Machine-learning estimates, not calculations

crystal	method	work of separation [J/m²]
fcc Cu (110)/cubic Nb₃Pt (110) junction	ML-estimated r²SCAN+rVV10	4.3